Estimates, from a fitted model

# ML-estimated fusion temperature [kelvin]; ML-estimated atomic volume [Å³ per atom]; ML-estimated enthalpy of formation ΔH_f [eV/atom]; ML-estimated bulk modulus [GPa]
K3Tb3ZrSnS9 = 1500, 26.2, -1.9, 40.4
Li12Ge7 = 1000, 15.97, -0.33, 38.5
CsAuBr4 = 570, 35.5, -0.9, 10.7
RbIn(CO3)2 = 1200, 13.46, -1.8, 51
LuB2Ir3 (P6/mmm) = 2500, 13.03, -0.65, 275
Cs3H6Bi = 580, 25.1, -0.25, 10.2
Tm26Fe8In9 = 1300, 24.5, -0.39, 68
Si2Sn = 1100, 24.1, 0.04, 74
KNiP = 1100, 22.2, -0.51, 39.4
In2C3O9 = 1100, 11.98, -1.6, 59
ZnIn = 470, 20.3, -0.04, 53
Hf3P = 2300, 19.07, -0.9, 145
CeAl2Ir5 = 2100, 15.84, -0.74, 219
In0.5Al0.5Bi (P4/nmm) = 550, 32.4, -0.05, 42.8
Ce2ErZn5Cr4 = 1300, 18.44, -0.20, 81
K4Na2BiPt2Br17 = 680, 32.0, -1.1, 13.4
Na3Cd2I7 = 630, 36.6, -1.1, 15.3
Ti2.7Mn0.3 = 1500, 16.87, -0.04, 108
Au2Co3 = 1400, 13.58, 0.09, 165
Gd3Cd = 1300, 29.6, -0.24, 42.4
Nd3O4 = 2500, 15.72, -3.7, 136
Ho4CdHg6 = 1400, 23.4, -0.53, 75
Ca0.06Cd0.94O = 1600, 13.35, -1.4, 140
FeIr3 = 2100, 13.65, -0.07, 290